Estimated by a model fitted to DFT

Task: estimate the ML-r2SCAN+rVV10 result for a tetragonal ZrAl₃ (101)/orthorhombic RbO (011) stack (remark: this method failed a lab check: work of separation).
Answer: work of interfacial separation 0.41 J/m^2

Task: estimate the ML-r2SCAN+rVV10 result for Ta(110) on NiSi(210) (MnP structure) (remark: this method has passed no lab check, and failed one on pairs that react).
Answer: work of separation (WoS) 4.24 J/m^2

Q: What does ML-r2SCAN+rVV10 give for a cubic HfW₂ (100)/rhombohedral SbI₃ (0001) stack (remark: this method failed a lab check: work of separation)?
A: The work of interfacial separation is 1.79 J/m^2.

Q: What does ML-r2SCAN+rVV10 give for an orthorhombic P (010)/cubic PbTe (110) stack?
A: The work of interfacial separation is 0.39 J/m^2.

Task: estimate the ML-r2SCAN+rVV10 result for P42/mnm MgH2(100) on Pm-3m SrTiO3(100).
Answer: work of interfacial separation 0.9 J/m^2

Task: estimate the ML-r2SCAN+rVV10 result for CuZn(110) on SnO2(100) (rutile structure) (remark: this method failed a lab check: a work of adhesion's change between two substrates).
Answer: work of separation (WoS) 1.22 J/m^2

Task: estimate the ML-r2SCAN+rVV10 result for a tetragonal Hf₂Si (101)/δ-TaNi₃ (001) stack.
Answer: work of interfacial separation 4.41 J/m^2

Q: What does ML-r2SCAN+rVV10 give for Os (0001)/α-silicon nitride-structured Si₃N₄ (0001) (remark: this method failed its lab check)?
A: The work of separation (WoS) is 2.19 J/m^2.

Q: What does ML-r2SCAN+rVV10 give for a face-centered cubic Au (111)/hexagonal LaCu₂ (101̄0) stack?
A: The work of interfacial separation is 2.79 J/m^2.

Task: estimate the ML-r2SCAN+rVV10 result for R-3m LiRhO2(10-14) on I4/mmm Ba3In2O6(001).
Answer: work of interfacial separation 1.16 J/m^2

Q: What does ML-r2SCAN+rVV10 give for I41/amd Sn(101) on P63/mmc Tl(10-11)?
A: The work of interfacial separation is 0.96 J/m^2.

Q: What does ML-r2SCAN+rVV10 give for a tetragonal FePt (101)/orthorhombic ZrTe₅ (010) stack?
A: The work of interfacial separation is 0.95 J/m^2.

Task: estimate the ML-r2SCAN+rVV10 result for a cubic YPt₃ (100)/hexagonal Zr (101̄1) stack.
Answer: work of interfacial separation 5.61 J/m^2

Q: What does ML-r2SCAN+rVV10 give for a tetragonal TiAl₃ (001)/rhombohedral Cs₂O (101̄4) stack (remark: this method failed a lab check: work of separation)?
A: The work of interfacial separation is 0.64 J/m^2.

Task: estimate the ML-r2SCAN+rVV10 result for a cubic YSe (100)/tetragonal Zr₃Te (110) stack.
Answer: work of interfacial separation 1.83 J/m^2

Task: estimate the ML-r2SCAN+rVV10 result for Fm-3m HfC(100) on Fm-3m Rb2SnCl6(100) (remark: this method failed a lab check: work of separation).
Answer: work of interfacial separation 0.29 J/m^2